CoGa₃ on an α-Ga₂O₃ (0001) substrate; ML-r²SCAN; interface energy: 1.11 J/m²